Al<sub>3</sub>TaTi<sub>2</sub> (space group Cmmm)
functional: ML-DFT-r2SCAN
shear modulus: 79 GPa

MnWO4 (space group F-43m, No. 216)
functional: ML-r2SCAN+U
mean electron mass: 2.38 electron masses

CaPd2Pt (space group R-3m), Ca and Pd on each other's sites, charge: 0
functional: ML-DFT-r2SCAN
energy to exchange two nearby atoms: 1.98 eV

TiFr<sub>2</sub>H<sub>5</sub>F (space group I4mm)
functional: ML-DFT-r2SCAN
energy of formation: -0.86 eV per atom

UH16C8SeN4O12 (space group C2/c, no. 15)
functional: ML-DFT-r2SCAN
hole mass: 11.8 m_e

Mo<sub>5</sub>Si<sub>3</sub> on a β-Ga<sub>2</sub>O<sub>3</sub> (100) substrate
functional: ML-DFT-r2SCAN
interface energy: 1.66 J/m²

Al<sub>0.4375</sub>Ga<sub>0.5625</sub>As<sub>0.25</sub>P<sub>0.75</sub>/Al<sub>0.3125</sub>In<sub>0.6875</sub>As heterojunction grown on GaAs(001)
functional: ML-HSE06 with spin–orbit coupling
remark: this method failed a lab check
hole barrier from the first layer into the second: -0.53 eV

Ag<sub>2</sub>GeSeS<sub>2</sub>(010) surface (space group Cc)
functional: ML-DFT-r2SCAN
surface energy: 0.31 J/m²

FeAu<sub>3</sub>Si<sub>4</sub> (space group R3)
functional: ML-DFT-r2SCAN
bulk modulus: 128 GPa

Ni<sub>2</sub>Zr<sub>4</sub>S<sub>5</sub> (space group P-3m1)
functional: ML-DFT-r2SCAN
shear modulus: 53 GPa

Na<sub>6</sub>MgS<sub>4</sub>O<sub>16</sub>(111) surface (space group P2<sub>1</sub>/c)
functional: ML-DFT-r2SCAN
ionization potential: 6.06 eV

Zr<sub>3</sub>Si<sub>2</sub> on a Ge (100) substrate
functional: ML-r2SCAN with HSE06 band edges
remark: this method failed a lab check
electron barrier: 0.47 eV